Surrogate-model predictions

According to estimated r2SCAN+rVV10, P6/mmm YSi2(10-10) on P63/mmc Ti2GaC(0001) has an interfacial work of separation of 3.62 J m⁻². At the estimated r2SCAN+rVV10 level, Fe(100) on top of InGaN2(100) [wurtzite (11-20)] (remark: this method failed a lab check: work of separation) shows an interfacial work of separation of 2.62 J m⁻². According to estimated r2SCAN+rVV10, Pm-3m LaPb3(110) on Fd-3m LaNi2(110) has an interfacial work of separation of 2.22 J m⁻². According to estimated r2SCAN+rVV10, Pm(0001) on top of Ba5Nb4O15(0001) (remark: this method failed a lab check: work of separation) has an interfacial work of separation of 1.7 J m⁻².